Predictions of a model fitted to DFT for real and hypothetical materials:

We ran ML-HSE06 on monoclinic CsRb2MoI8 (space group P2/m) and found that its predicted band gap is 0.42 eV.

We ran ML-r²SCAN on tetragonal Sc2SGa2 (space group P4/mbm) and found that its bulk modulus is 90 GPa.

We ran ML-r2SCAN+rVV10 on amorphous Al59Hf41 oxynitride with 30% N (remark: a learned potential made the glass) and found that its Young's modulus is 168 GPa.

We ran ML-r2SCAN+rVV10 on Sr10SiSn3Bi4 (space group P21/m) and found that its predicted band gap is 0.44 eV.

We ran ML-r2SCAN+rVV10 with HSE06 band edges on the point defect H_i in orthorhombic Bi2O2(SeO3) (space group Aem2) (remark: further charges may be stable) and found that its transition level above valence band (+1/0) is 2.97 eV.

When the point defect Ca_i in cubic CaSn3Te4 (space group I4_132) (under the most favorable growth conditions for the defect) is calculated with ML-r2SCAN+rVV10 with HSE06 band edges (remark: further charges may be stable), the formation energy with Fermi level in mid gap is 2.65 eV.

When tetragonal Sb2PtGe2 (space group P4/mbm) is calculated with ML-HSE06, the predicted band gap is 0.00 eV.

When NaDyO2 (space group P2) is calculated with ML-r2SCAN, quasi-harmonic to first order, the mean linear thermal expansion at 300 K by r2SCAN is 12.9 10⁻⁶/K.

We ran ML-r²SCAN on hexagonal Mo2LiN (space group P6_3/mmc) and found that its bulk modulus is 198 GPa.

We ran ML-HSE06 on the point defect C_As in aktashite (Cu6Hg3As4S12) (remark: further charges may be stable) and found that its transition level above valence band (+1/0) is 0.12 eV.

We ran ML-r2SCAN+rVV10 on Hf(0001) on B-ended ScB2(11−21) (aluminium diboride structure) (remark: this method failed a lab check) and found that its work of separation is 5.18 J/m².

We ran ML-r²SCAN on tetragonal Ag4SbS5 (space group I4/m) and found that its resistivity at 300 K is 55 μΩ cm.

We ran ML-r2SCAN with HSE06 band edges on a Mo2S3 contact to ZnO(0001) (remark: this method failed a lab check) and found that its electron barrier is -0.61 eV.

When the point defect Ca_Si in orthorhombic SiS2 (space group Ibam) (under the most favorable growth conditions for the defect) is calculated with ML-r2SCAN+rVV10 with HSE06 band edges (remark: further charges may be stable), the formation energy with Fermi level in mid gap is 3.02 eV.

We ran ML-r2SCAN+rVV10 on amorphous Ge57Te30Se13 (remark: a learned potential made the glass) and found that its Young's modulus is 36.0 GPa.

When the neutral point defect V_B in orthorhombic W3B2 (space group Immm) (B-rich) is calculated with ML-r²SCAN, the formation energy is 0.80 eV.